Calculated results with some random noise added

beta-Ga2O3 (C2/m, No. 12), C_O-V_O pair | approximate DFT-HSE06 | binding energy E_b ((C_O-V_O)^{2+} formed from C_O^{0} + V_O^{2+}, energy cost of separating the pair): 0.66 eV